Properties predicted by machine learning for known or invented materials (not calculations)

Within ML-DFT (r2SCAN), monoclinic K$_2$BiScTe$_4$ (No. 10) is found to have a C44 of 20 GPa.
Within ML-DFT (r2SCAN), Ti2Ga3Zn3 (Pmmm) is found to have an ε$_2$ at 633 nm of 21.
monoclinic Ti$_{12}$H$_{16}$FeAs$_2$O$_8$ (No. 12) was studied in ML-r2SCAN+rVV10, where its logarithmic volume derivative of the magnetic moment equals 1.9.
orthorhombic Ni$_3$S$_2$ (No. 42) was studied in ML-DFT (r2SCAN), where its transport spin polarization equals 19 %.